Every entry in this file is a machine-learned estimate of what the listed functional would return, not a calculated or measured result. Some random noise has been added.

The entry for a substitutional Br impurity at the O site complexed with an O vacancy defect in beta-Ga2O3 (C2/m, #12) records the estimated HSE06 binding energy E_b (neutral defects, positive means attraction) as about -0.6 eV.
Estimated HSE06 | a vacancy of O next to Bi on O's site in monoclinic ZrO2 (P21/c) | binding energy (positive if they attract) (between neutral defects) | about 3.46 eV
Turning to the bromine-iron pair (Br_O–Feᵢ) in tetragonal SrTiO₃ (I4/mcm), the estimated HSE06 pair binding energy for neutral defects (positive means attraction) amounts to -0.4 eV.
According to estimated HSE06, the E_bind for neutral defects (> 0 is attractive) for a F–Cr defect pair (F(Se)–Cr(i)) in zinc-blende ZnSe (F-43m) equals 0.93 eV.
Our estimated HSE06 estimate of the association energy (positive = bound) for neutral pair from neutral constituents for a pair made of Ru incorporated on the In sublattice and a B interstitial defect in bixbyite In2O3 (Ia-3) is 0.8 eV.
